Predictions of a model fitted to DFT for real and hypothetical materials.

Compound & Symmetry & Case & Method & Remark & Result \\
\hline
cubic CaO(100)/cubic AlSb(110) & - & - & ML-r2SCAN+rVV10 with HSE06 band edges & - & ΔEv (CaO relative to AlSb) -2.73 eV \\
Cu2CdSnSe2S2 & C2 & N on Se's site & ML-DD-RSH-CAM & further charges may be stable & transition level ε(0/-1) measured from the VBM 0.79 eV \\
single-layer MoSSe (Se side down) on a WSi₂(110) electrode & - & - & ML-r2SCAN+rVV10 & - & work of separation without relaxation 0.83 J/m^2 \\
Hf₂RuSe & No. 187 & - & ML-r²SCAN & - & bulk modulus B 140 GPa \\
Sr₄Zn₂AlSi₅ & No. 187 & - & ML-r²SCAN & - & elastic shear modulus 40.3 GPa \\
K₇Al₂In₂Te₆Se₃ & No. 140 & - & ML-HSE06 & - & estimated bandgap energy 0.00 eV \\
K₂HfTe₃ & No. 12 & Ga incorporated on the K sublattice (Ga_{K}) & an ML model of the study of a defect (r2SCAN+rVV10, against HSE06's band edges) & further charges may be stable & ΔHf of the defect at EF = E_VBM + Eg/2 in its most favorable growth limit 1.14 eV \\
Sr₃Pt₄Zn₄ & No. 71 & neutral missing Zn atom (V_{Zn}), Zn-rich regime & ML-r²SCAN & - & defect formation enthalpy ΔHf 1.17 eV \\